| Formula | Theory | Remark | Work of separation [J m-2] |
|---|---|---|---|
| Re(0001) on a V-terminated 211 MAX-structured V₂AlC(0001) substrate | ML-r2SCAN+rVV10 | this method failed a lab check | 5.8 |
| Ni(111) on a wurtzite-structured BeO(112̄0) substrate | ML-r2SCAN+rVV10 | this method failed a lab check | 0.9 |
| Pt(111) on a Ti-terminated aluminium diboride-structured TiB₂(0001) substrate | ML-r2SCAN+rVV10 | this method failed a lab check | 6.2 |
| CoAl(110) on Si3N4(10−10) (β-silicon nitride structure) | ML-r2SCAN+rVV10 | this method failed a lab check | 2.4 |